formula  space group  case  method  remark  result
Immm Na2PtO2(001) on P21/c La2SiO5(10-1)  -  -  ML-r²SCAN+rVV10 with HSE06 band edges  -  Ev(Na2PtO2) - Ev(La2SiO5) 2.26 eV
Sr4Hg3Sb  I4/mmm  (001) face  ML-r2SCAN  -  surface formation energy 0.57 J m-2
a-SiTiBOxNy (Si:Ti:B = 84:9:7, O:N = 62:38)  -  -  ML-r²SCAN+rVV10  a learned potential made the glass  mass density ρm 2.67 g/cm3
Ra2YCu2CoO7  Pmmm  (100) face, from the bulk band edges  ML-r²SCAN+U  -  ionization energy 4.21 eV